amorphous Sn58La42 oxynitride with 30% N | ML-r2SCAN+rVV10 (remark: a learned potential made the glass) | Young modulus: 91 GPa